Compound  Symmetry  Theory  Electronic dielectric constant
K3Lu2ScBeB2O10  Pnnm  ML-r2SCAN  3.11